# Approximate values from a learned model

When a film of YIr on AlAs (001) is calculated with ML-r²SCAN, the interface energy is 0.01 J/m².
When a film of YZn<sub>12</sub> on Ge (100) is calculated with ML-r²SCAN, the interface energy is 0.76 J/m².
We ran ML-r²SCAN on a film of YCu<sub>5</sub> on Si (110), with segregated Be and found that its interface energy is 0.48 J/m².
We ran ML-r²SCAN on Pd5In3 on BeTe(001) and found that its interface energy is 0.82 J/m².
When a film of MoSi<sub>2</sub> on In<sub>2</sub>AsP (110) is calculated with ML-r²SCAN, the interface energy is 1.82 J/m².
When Ag3Sb on Ga2AsSb(001) is calculated with ML-r²SCAN, the interface energy is 0.51 J/m².
We ran ML-r²SCAN on a film of Nb<sub>3</sub>Pt on 6H-SiC (0001) and found that its interface energy is 1.62 J/m².
We ran ML-r²SCAN on a film of AuGa on AlGaN<sub>2</sub> (10-10) and found that its interface energy is 1.35 J/m².
When CoSi on SiGe(110) is calculated with ML-r²SCAN, the interface energy is 1.68 J/m².
We ran ML-r²SCAN on NiZn on 6H-SiC(000-1) and found that its interface energy is 1.36 J/m².
We ran ML-r²SCAN on a film of Be on GaAs (100) and found that its interface energy is 1.67 J/m².
When a film of ErSi on AlP (001) is calculated with ML-r²SCAN, the interface energy is 0.04 J/m².
We ran ML-r²SCAN on a film of ErGa<sub>3</sub> on AlN (0001) and found that its interface energy is 1.44 J/m².
When a film of W<sub>5</sub>Si<sub>3</sub> on Ge (100) is calculated with ML-r²SCAN, the interface energy is 1.50 J/m².
We ran ML-r²SCAN on a film of PtTe on c-BN (001) and found that its interface energy is 4.34 J/m².
We ran ML-r²SCAN on a film of Ti<sub>2</sub>AlC on AlGaSb<sub>2</sub> (110) and found that its interface energy is 0.62 J/m².
We ran ML-r²SCAN on a film of ScNi on H-terminated diamond (100) and found that its interface energy is 1.59 J/m².
When a film of TiSi on AlN (10-10) is calculated with ML-r²SCAN, the interface energy is 2.24 J/m².
When a film of ScNi<sub>2</sub> on Si (100) is calculated with ML-r²SCAN, the interface energy is -0.25 J/m².
We ran ML-r²SCAN on a film of MgEr on Si (100), with segregated N and found that its interface energy is -0.99 J/m².
When a film of TaAl<sub>3</sub> on In<sub>2</sub>AsP (110) is calculated with ML-r²SCAN, the interface energy is 1.18 J/m².
When a film of ScB<sub>2</sub> on diamond (110) is calculated with ML-r²SCAN, the interface energy is 4.11 J/m².
We ran ML-r²SCAN on a film of TaC on AlSb (001) and found that its interface energy is 1.60 J/m².
When a film of Pt<sub>3</sub>Ga on diamond (110) is calculated with ML-r²SCAN, the interface energy is 4.16 J/m².
We ran ML-r²SCAN on a film of TiGa<sub>3</sub> on AlGaN<sub>2</sub> (10-10) and found that its interface energy is 1.27 J/m².
When VPt on c-BN(110) is calculated with ML-r²SCAN, the interface energy is 3.57 J/m².
When Ti2AlC on AlSb(110) is calculated with ML-r²SCAN, the interface energy is 0.72 J/m².
When a film of V<sub>3</sub>Sn on ZnS (001) is calculated with ML-r²SCAN, the interface energy is 0.66 J/m².
We ran ML-r²SCAN on a film of OsO<sub>2</sub> on InP (100) and found that its interface energy is -1.60 J/m².
We ran ML-r²SCAN on Cu2Sb on AlGaN2(0001) and found that its interface energy is 1.35 J/m².
We ran ML-r²SCAN on a film of ZrPt<sub>3</sub> on InAlAs<sub>2</sub> (001) and found that its interface energy is 0.88 J/m².
We ran ML-r²SCAN on a film of C<sub>49</sub>-TiSi<sub>2</sub> on AlAs (110) and found that its interface energy is 1.25 J/m².